Surrogate-model predictions

polar orthorhombic HfO2 [Pca21], complex of a C_O substitution and Li at a Hf site | ML-HSE06 (remark: shallow levels aren't counted) | ε(0/-1) measured down from the conduction band edge 2.25 eV
4H-SiC, -1 state of Hf_C bound to a nearest-neighbour C vacancy | ML-r2SCAN | migration barrier 4.32 eV